Estimates, from a fitted model

Columns: ML-estimated band gap [eV]; ML-estimated volume per atom [Å³]; ML-estimated melting temperature T_m [kelvin]; ML-estimated isotropic shear modulus [GPa]; ML-estimated formation enthalpy per atom [eV/atom]
CeH10C2Br3N3 | 2.90 13.08 592 8.8 -0.63
FePSe | 0.29 14.65 1409 122 -0.43
K2Mg4B4O11 | 6.54 11.64 1451 38.3 -2.8
Cu2GeS1.99Se1.01 | 1.43 19.57 1013 28.8 -0.36
Cu1.92Ag0.08WSe4 | 1.67 23.8 961 15.8 -0.35
Sr2SmNbO6 | 3.86 14.44 2571 67 -3.4
Ag2.98K0.02SBr | 1.04 22.1 879 10.9 -0.25
Li0.2Na0.3SnBa1.75S4 | 2.61 26.9 1353 18.9 -1.6
Rb0.9K0.1Au | 1.81 34.2 796 8.4 -0.27
RbFS6 | 2.55 24.8 489 7.1 -0.59
Nd3B(SeO)3 | 2.02 19.68 1660 32.6 -2.7
Cu0.02Cs1.98TeCl6 | 2.60 31.7 906 6.5 -1.5
K0.22InTl0.78S2 | 2.19 25.7 1017 16.5 -0.73
Cs2AgBiCl5.15I0.85 | 2.58 33.3 796 9.2 -1.4
LaCu3AgSe4 (P-43m, No. 215) | 0.98 21.2 1262 22.9 -0.76
Bi5Te2I10Cl | 1.10 39.9 696 8.5 -0.42